# Neural-network predictions for possibly hypothetical materials (not simulated directly)

SrPt2S3 in P41212 was studied in ML-DFT-r2SCAN, where its maximum thickness-mode electromechanical coupling coefficient k_t² equals 0.00 %.
Zr4Al3Zn16Ni in P-3m1 was studied in ML-DFT-r2SCAN, where its Poisson's ratio equals 0.272.